Estimates, from a fitted model

For each compound: ML-estimated cell parameter a [Å]; ML-estimated bulk modulus [GPa]; ML-estimated Young's modulus [GPa]
Y0.96Lu0.04Nb2.99Zn15.24In3.77 (Fd-3m): 9.7 98 146
intermetallic YCo2Pt2 (I4/mmm): 3.77 152 157
NaPbNiF6 (sodium lead nickel fluoride) (P-31c): 5.60 48.7 55
Zr4Na2O (zirconium sodium oxide) (Fd-3m): 8.3 82 101
CeNi2H5N12O24 (Pn-3): 10.2 27.2 34.2
SbSnTe3 (R-3): 5.96 34.6 39.8
Si2Ag3O4 (P6_3/mmc): 6.30 69 71
Ag2Ta3SeO6 (P-62m): 5.84 146 154
MgCoSi4O8 (Fd-3m): 8.9 190 243
In3Si10 (P63/m): 7.2 74 94
TbCo4Si12 (terbium cobalt silicide) (Im-3): 7.5 152 238
ErGePt2 (P63/mmc): 4.43 156 158
V0.8Cr0.2Si2 (vanadium chromium silicide) (P6_422): 4.82 168 344
AgPSe2 (R-3m): 4.73 46.5 42.2
Ti0.9Pt0.1Fe3 (Pm-3m): 4.57 161 177
Ce3PrSb5 (P63/mcm): 10.4 65 86